Approximate values from a learned model for possibly hypothetical materials:

Co3LaSr2O8 (Pbcm); ML-r2SCAN+U; shear modulus 72 GPa
(112)-oriented Nb3B4 surface (Immm); an ML model of the study of adsorption in HSE06+D4 (starting from r2SCAN+rVV10's structures); adsorption energy of CO by HSE06+D4 -1.78 eV